# Predictions of a model fitted to DFT for known or invented materials (not simulated directly)

Task: estimate the ML-r²SCAN result for Li10La3Y2Zn6Sb4 in P3m1 (remark: probably metallic, and in good metals electrons carry most of the heat).
Answer: κ$_{L}$,min 0.702 W/mK

Task: estimate the ML-r²SCAN result for Ba2Mg6AgGa in R-3m.
Answer: ε$_{2}$^inter(1 eV) 36.3